Please note that all values here are machine-learned estimates of the indicated method's results, not actual calculations or measurements. Some random noise has been added.

In the case of W(110) on ZrO2(110) (polar orthorhombic hafnia structure) with 0.36 ML of silicon between them (remark: this method failed a lab check: a work of adhesion's change between two substrates), the relaxed separation work from surrogate r2SCAN+rVV10 is about 1.63 J/m^2.
The surrogate r2SCAN+rVV10 number for the impurity-modified work of separation of the Ru(0001)-on-Ni2B(101) (CuAl2 type) interface carrying chlorine at an areal density of 13.4 nm^-2 (remark: this method has passed no lab check, and failed one on pairs that react) is 2.4 J/m^2.
Question: For the Cr(110)/TiB(101) (FeB type) junction incorporating an amount of boron equivalent to 0.42 ML (remark: this method has passed no lab check, and failed one on pairs that react), what is the work of separation in surrogate r2SCAN+rVV10? Answer: 4.4 J/m^2.
The work of separation (relaxed, with the impurity staying on whichever surface gives the lower energy) that surrogate r2SCAN+rVV10 assigns to TiO2(110) (rutile structure) covered first with an amount of fluorine equivalent to 1/3 ML and then with Al(001) (remark: this method failed a lab check: a work of adhesion's change between two substrates) is 1.66 J/m^2.
The surrogate r2SCAN+rVV10 result for the relaxed adhesion energy (work per area to split the interface, minimized over which surface keeps the impurity) of the interface between TiN(001) and HfO2(111) (baddeleyite structure) containing 2.1 atoms/nm² of titanium (remark: this method failed a lab check: a work of adhesion's change between two substrates) is 1.26 J/m^2.
Modelling Sr(111)/N-terminated Ta2N(-12-11) (ε-Fe2N type) with 1.2e15 nitrogen atoms per square centimetre between film and substrate (remark: this method has passed no lab check, and failed one on pairs that react) with surrogate r2SCAN+rVV10, one finds that the work of separation (relaxed, with the impurity staying on whichever surface gives the lower energy) is 2.44 J/m^2.
What does surrogate DFT (r2SCAN) give for the relaxed interfacial work of separation of Mo(110)/TaN-terminated Ta2N(10-11) (ε-Fe2N type) with nitrogen at an areal density of 5.6 nm^-2 between film and substrate (remark: not checked against measurements)? about 2.8 J/m^2.
In the surrogate r2SCAN+rVV10 description of Sn(100) on LaOBr(001) (matlockite type) with 1.4e15 atoms/cm² of carbon between them (remark: this method failed a lab check: a work of adhesion's change between two substrates), the work of separation (relaxed separated slabs minus the joined interface, per unit area, with the impurity on its preferred side) is about 0.3 J/m^2.
Entry for Ag(001)/Ta-terminated Ta2AlC(0001) (211 MAX type) with a sheet density of 1.3e15 carbon atoms per cm² between film and substrate (remark: this method has passed no lab check, and failed one on pairs that react): surrogate r2SCAN+rVV10 relaxed work of adhesion = 1.7 J/m^2.
For the Bi(0001)/W-terminated WC(0001) (tungsten carbide type) stack with an amount of nitrogen equivalent to 1.14 ML between the layers (remark: this method has passed no lab check, and failed one on pairs that react), we find the surrogate r2SCAN+rVV10 relaxed adhesion energy (work per area to split the interface, minimized over which surface keeps the impurity) to be 0.94 J/m^2.
At the surrogate DFT (r2SCAN) level, the relaxed work of separation (cost per unit area of detaching the film, with the impurity on the more favourable face) for the Mo(110)/PtSi(111) (MnP type) boundary decorated with 9.0 oxygen atoms per square nanometre (remark: not checked against measurements) is 1.37 J/m^2.
For MgAl2O4(001) (spinel type) covered first with 7.7e14 fluorine atoms per square centimetre and then with Sc(0001) (remark: this method failed a lab check: a work of adhesion's change between two substrates), the impurity-modified work of separation expected from surrogate r2SCAN+rVV10 is 0.5 J/m^2.
